NiB on Si(001), with segregated N; ML-r2SCAN with HSE06 band edges (remark: this method failed a lab check); electron barrier 0.56 eV
HfN on Ge(001); ML-r2SCAN with HSE06 band edges (remark: this method failed a lab check); electron barrier 0.64 eV
Nb3Ga2/4H-SiC(0001) Schottky junction; ML-r2SCAN with HSE06 band edges (remark: this method failed a lab check); electron barrier 1.10 eV
Mo3S4/H-terminated diamond(111) Schottky junction; ML-r2SCAN with HSE06 band edges (remark: this method failed a lab check); electron barrier 4.79 eV